Estimates for ideal, clean interfaces

formula & theory & remark & result \\
\hline
Im-3m W(110) on R-3m NaInS2(10-14) & surrogate r2SCAN+rVV10 & this method failed a lab check: work of separation & ideal work of separation (W$_{sep}$) 1.78 J m⁻² \\
P6/mmm ThIr$_{5}$(0001) on a P6$_{2}$22 niobium disilicide (10$\bar{1}$0) substrate & surrogate r2SCAN+rVV10 & - & ideal work of separation (W$_{sep}$) 5.51 J m⁻² \\
barium(110) on a monoclinic tungsten trioxide-type tungsten trioxide (010) substrate & surrogate r2SCAN+rVV10 & this method failed a lab check: a work of adhesion's change between two substrates & separation work 2.67 J m⁻² \\
Pm$\bar{3}$m LaZn(110) on a Fd$\bar{3}$m ZrMo$_{2}$(110) substrate & surrogate r2SCAN+rVV10 & - & ideal work of separation (W$_{sep}$) 3.15 J m⁻² \\
Pm$\bar{3}$m MgAu(111) on a Fm$\bar{3}$m calcium sulfide (100) substrate & surrogate r2SCAN+rVV10 & this method failed a lab check: work of separation & ideal work of separation (W$_{sep}$) 0.89 J m⁻² \\
Fm$\bar{3}$m LaMg$_{3}$(110) on an Im$\bar{3}$m sodium(110) substrate & surrogate r2SCAN+rVV10 & - & ideal work of separation (W$_{sep}$) 0.85 J m⁻² \\
Pm$\bar{3}$m ruthenium aluminide (100) on a Cc dicopper tin trisulfide (010) substrate & surrogate r2SCAN+rVV10 & this method failed a lab check: work of separation & ideal work of separation (W$_{sep}$) 3.74 J m⁻² \\
Pnnm platinum digermanide (010) on a P6$_{3}$/mmc BaAgP(10$\bar{1}$2) substrate & surrogate r2SCAN+rVV10 & this method failed a lab check: work of separation & ideal work of separation (W$_{sep}$) 1.45 J m⁻² \\
C2/m tantalum diarsenide (10$\bar{1}$) on an I4$_{1}$/amd tin(101) substrate & surrogate r2SCAN+rVV10 & - & ideal work of separation (W$_{sep}$) 1.13 J m⁻² \\
Fm$\bar{3}$m copper(100) on a Pm$\bar{3}$m VIr$_{3}$(100) substrate & surrogate r2SCAN+rVV10 & - & ideal work of separation (W$_{sep}$) 4.27 J m⁻² \\
Pm$\bar{3}$m niobium monoxide (100) on a Fm$\bar{3}$m lithium iodide (100) substrate & surrogate r2SCAN+rVV10 & this method failed a lab check: work of separation & ideal work of separation (W$_{sep}$) 0.78 J m⁻² \\
Im-3m Li(111) on Pm-3m FeNi3(100) & surrogate r2SCAN+rVV10 & - & ideal work of separation (W$_{sep}$) 2.65 J m⁻² \\
P4/mmm titanium aluminide (001) on an I4/mmm Hf$_{3}$Te$_{2}$(001) substrate & surrogate r2SCAN+rVV10 & - & ideal work of separation (W$_{sep}$) 1.82 J m⁻² \\
Fm-3m Cu(100) on Pm-3m NdZn(110) & surrogate r2SCAN+rVV10 & - & ideal work of separation (W$_{sep}$) 2.6 J m⁻² \\
P6$_{3}$/mmc zinc(0001) on a F$\bar{4}$3m cadmium telluride (111)B substrate & surrogate r2SCAN+rVV10 & this method failed a lab check: work of separation & ideal work of separation (W$_{sep}$) 0.63 J m⁻² \\
I4/mmm CaO2(001) on P42/mnm SnO2(100) & surrogate r2SCAN+rVV10 & - & ideal work of separation (W$_{sep}$) 0.72 J m⁻² \\
I4/mmm indium(110) on a Pm$\bar{3}$m HoTl(100) substrate & surrogate r2SCAN+rVV10 & - & ideal work of separation (W$_{sep}$) 2.1 J m⁻² \\
tantalum(110) on a monazite-type lanthanum phosphate (010) substrate & surrogate r2SCAN+rVV10 & this method failed a lab check: a work of adhesion's change between two substrates & separation work 0.93 J m⁻² \\
Fm-3m Na2Te(111) on R-3m Sb2Te3(0001) & surrogate r2SCAN+rVV10 & - & ideal work of separation (W$_{sep}$) 0.27 J m⁻² \\
P4$_{2}$/mnm magnesium hydride (100) on a R3c lithium tantalate (11$\bar{2}$0) substrate & surrogate r2SCAN+rVV10 & - & ideal work of separation (W$_{sep}$) 2.09 J m⁻² \\
Fd$\bar{3}$m ScNi$_{2}$(110) on a R$\bar{3}$m barium hexafluorosilicate (10$\bar{1}$0) substrate & surrogate r2SCAN+rVV10 & this method failed a lab check: work of separation & ideal work of separation (W$_{sep}$) 0.8 J m⁻² \\
Pnnm indium monosulfide (100) on a Pm$\bar{3}$m strontium titanate (100) substrate & surrogate r2SCAN+rVV10 & - & ideal work of separation (W$_{sep}$) 0.45 J m⁻² \\
Fm$\bar{3}$m palladium(111) on a P4/mmm CoPt(100) substrate & surrogate r2SCAN+rVV10 & - & ideal work of separation (W$_{sep}$) 3.77 J m⁻² \\
P4/mmm CuAu(110) on a Pnma nickel germanide (011) substrate & surrogate r2SCAN+rVV10 & - & ideal work of separation (W$_{sep}$) 2.36 J m⁻² \\
P4/mmm NbRu(111) on a Pm$\bar{3}$m Ti$_{3}$InN(100) substrate & surrogate r2SCAN+rVV10 & - & ideal work of separation (W$_{sep}$) 4.21 J m⁻² \\
P4/nmm zirconium silicon sulfide (001) on an I$\bar{4}$ zinc indium selenide (001) substrate & surrogate r2SCAN+rVV10 & this method failed a lab check: work of separation & ideal work of separation (W$_{sep}$) 0.37 J m⁻² \\
Cmmm BiTi8O7(010) on Cmcm VB(010) & surrogate r2SCAN+rVV10 & - & ideal work of separation (W$_{sep}$) 3.79 J m⁻² \\
I4/mmm Hf3Te2(001) on Pnma PtSi(100) & surrogate r2SCAN+rVV10 & - & ideal work of separation (W$_{sep}$) 0.56 J m⁻² \\
P6$_{3}$/mmc indium monoselenide (0001) on a Fm$\bar{3}$m rubidium bromide (100) substrate & surrogate r2SCAN+rVV10 & - & ideal work of separation (W$_{sep}$) 0.19 J m⁻² \\
R$\bar{3}$m B$_{13}$C$_{2}$(01$\bar{1}$2) on an I4$_{1}$/amd tin(100) substrate & surrogate r2SCAN+rVV10 & - & ideal work of separation (W$_{sep}$) 1.9 J m⁻² \\
P2/c scandium niobate (010) on a P2$_{1}$/c strontium pyroborate (100) substrate & surrogate r2SCAN+rVV10 & - & ideal work of separation (W$_{sep}$) 0.82 J m⁻² \\
F$\bar{4}$3m beryllium selenide (110) on an I4/mmm barium peroxide (001) substrate & surrogate r2SCAN+rVV10 & - & ideal work of separation (W$_{sep}$) 0.42 J m⁻² \\